Surrogate-model predictions for known or invented materials:

ML-r²SCAN+rVV10 with HSE06 band edges run on BeS(110) grown on AlF₃(101̄4) finished: valence offset (film less substrate) = 5.4 eV
ML-r²SCAN+rVV10 with HSE06 band edges run on YN(100) grown on Rb₂PtC₂(101̄0) finished: valence offset (film less substrate) = -0.6 eV
ML-r²SCAN+rVV10 with HSE06 band edges run on WO₃(001) grown on Ba₃P₂O₈(0001) finished: valence offset (film less substrate) = -1.6 eV
ML-r²SCAN+rVV10 with HSE06 band edges run on ZnGeO₃(0001) grown on LaOF(101) finished: valence offset (film less substrate) = -0.5 eV
ML-r²SCAN+rVV10 with HSE06 band edges run on Na₂Se(111) grown on cubic ZrO₂(111) finished: valence offset (film less substrate) = 2.8 eV
ML-r²SCAN+rVV10 with HSE06 band edges run on R-3m KSmS2(10-14) on P63/mmc MoTe2(0001) (remark: 4f levels left out) finished: valence offset (film less substrate) = -0.4 eV
ML-r²SCAN+rVV10 with HSE06 band edges run on CuPN₂(110) grown on BaSe(100) finished: valence offset (film less substrate) = 0.0 eV
ML-r²SCAN+rVV10 with HSE06 band edges run on CdCl₂(0001) grown on Tm₂O₂S(011̄1) (remark: 4f levels left out) finished: valence offset (film less substrate) = -3.1 eV
ML-r²SCAN+rVV10 with HSE06 band edges run on TiNb₃O₆(112̄0) grown on trigonal La₂O₃(0001) finished: valence offset (film less substrate) = 2.3 eV
ML-r²SCAN+rVV10 with HSE06 band edges run on cubic C(100) grown on SnTe(100) finished: valence offset (film less substrate) = -1.4 eV
ML-r²SCAN+rVV10 with HSE06 band edges run on GaAs(111)A grown on B(101̄1) finished: valence offset (film less substrate) = -0.3 eV
ML-r²SCAN+rVV10 with HSE06 band edges run on KTaO₃(110) grown on Zn₂V₂O₇(021) finished: valence offset (film less substrate) = 0.1 eV
ML-r²SCAN+rVV10 with HSE06 band edges run on La₂O₂Te(101) grown on BaMg₂As₂(0001) finished: valence offset (film less substrate) = -0.5 eV
ML-r²SCAN+rVV10 with HSE06 band edges run on MgV₂O₆(001) grown on BaAu₂O₄(112) finished: valence offset (film less substrate) = -1.2 eV
ML-r²SCAN+rVV10 with HSE06 band edges run on GeS(001) grown on TlInS₂(101̄2) finished: valence offset (film less substrate) = 0.4 eV
ML-r²SCAN+rVV10 with HSE06 band edges run on SrSnO₃(001) grown on MnO₂(101) finished: valence offset (film less substrate) = -1.2 eV
ML-r²SCAN+rVV10 with HSE06 band edges run on Cu₂ZnGeTe₄(001) grown on hexagonal CdSe(101̄0) finished: valence offset (film less substrate) = 1.0 eV
ML-r²SCAN+rVV10 with HSE06 band edges run on Fm-3m Li2Te(110) on P21/c As2S3(010) finished: valence offset (film less substrate) = 1.0 eV
ML-r²SCAN+rVV10 with HSE06 band edges run on P6322 CaTa4O11(10-12) on I-42d AgGaS2(101) finished: valence offset (film less substrate) = -2.2 eV
ML-r²SCAN+rVV10 with HSE06 band edges run on PbSe(100) grown on BiCuS₂(001) finished: valence offset (film less substrate) = 1.1 eV
ML-r²SCAN+rVV10 with HSE06 band edges run on CuInTe₂(110) grown on Si(110), lattice match 3 finished: valence offset (film less substrate) = -0.1 eV
ML-r²SCAN+rVV10 with HSE06 band edges run on Sr₄P₂O(001) grown on SiB₃(010) finished: valence offset (film less substrate) = 0.2 eV
ML-r²SCAN+rVV10 with HSE06 band edges run on BiTaO₄(110) grown on AlAs(110) finished: valence offset (film less substrate) = -2.7 eV
ML-r²SCAN+rVV10 with HSE06 band edges run on MgI₂(011̄1) grown on HgCdTe₂(100) [zincblende (110)] finished: valence offset (film less substrate) = -1.3 eV